Surrogate-model predictions

crystal, functional, remark, work of separation [J/m2]
Hf(0001)/MoN(0001) stack, ML-r2SCAN+rVV10, "this method has passed no lab check, and failed one on pairs that react", 5.37
bct In(101)/matlockite-type BaHCl(101), ML-r2SCAN+rVV10, this method failed a lab check: work of separation, 0.45
full-Heusler Co₂FeAl(110)/monoclinic Ga₂Se₃(010), ML-r2SCAN+rVV10, this method failed a lab check: work of separation, 1.56
La(111)/CaWO₄(112) stack, ML-r2SCAN+rVV10, this method failed a lab check: a work of adhesion's change between two substrates, 1.18
cubic YH₂(110)/tetragonal MnIr(110), ML-r2SCAN+rVV10, -, 2.58
P4/mmm TiAlN2(110) [rock salt (100)] on P-6m2 MoC(11-20), ML-r2SCAN+rVV10, -, 2.31
Fm-3m Cu(111) on Fm-3m GeTe(100), ML-r2SCAN+rVV10, this method failed a lab check: work of separation, 1.6
cubic SrTl(111)/orthorhombic Cs₂P₃(001), ML-r2SCAN+rVV10, this method failed a lab check: work of separation, 0.27
hexagonal Mg(10-11)/hexagonal Tb(10-10), ML-r2SCAN+rVV10, -, 1.76
inverse perovskite K₃AuO(110)/t-HfO₂(100), ML-r2SCAN+rVV10, -, 1.4
cubic Ba₃SnO(110)/cubic YH₂(111), ML-r2SCAN+rVV10, -, 0.51
orthorhombic PtGe(101)/fcc Cu(111), ML-r2SCAN+rVV10, -, 2.83
cubic ScPt(111)/hexagonal Ti₂InN(0001), ML-r2SCAN+rVV10, -, 3.74
Fm-3m CdO(100) on Pbam Pb3O4(100), ML-r2SCAN+rVV10, -, 0.87
P63/mmc Ti(0001) on Cc Cu2SnS3(010), ML-r2SCAN+rVV10, this method failed a lab check: work of separation, 3.47
A15 Nb₃Te(111)/hexagonal V₂AlC(0001), ML-r2SCAN+rVV10, -, 4.18